Machine-learning estimates, not calculations

- ZrAl₃ (001) [I4/mmm]/Ni₃P (110) [I-4] stack: surrogate r2SCAN+rVV10 work of separation 3.14 J/m²